Values estimated by a neural network for possibly hypothetical materials:

Cu1 P1 Zr4 (P4/mcc), (2 1 1) facet
functional: ML-DFT (r2SCAN)
E_vac − E_F: 3.76 eV

ML Bi₂Se₃ on a Rh(100) electrode
functional: ML-r2SCAN+rVV10 with HSE06 band edges
remark: this method failed a lab check
n-type Schottky barrier height: -0.53 eV

monolayer α-In2Se3 (tetrahedral In down) on Pd(100)
functional: ML-r2SCAN+rVV10
unrelaxed W_sep: 1.85 J/m²

In1 Rh2 Si1 Sr1 (P4/nmm)
functional: ML-DFT (r2SCAN)
predicted bandgap: 0.00 eV

Ima2 Ca2Ga2O5(010) on P4/nmm WO3(001)
functional: ML-r2SCAN+rVV10 with HSE06 band edges
VBO (Ca₂Ga₂O₅ relative to WO₃): 1.02 eV

Mg4Si2O7F2 (Imm2)
functional: ML-r2SCAN+rVV10
effective mass (holes): 4.5 m_e

Li₄PbO₄ (lithium orthoplumbate) (Cmcm), (1 1 0) facet
functional: ML-DFT (r2SCAN)
valence band maximum below the vacuum level: 5.57 eV

Gd₂Pd₂O₇ pyrochlore, (1 0 0) facet
functional: ML-DFT (r2SCAN)
surface energy per unit area: 1.98 J/m²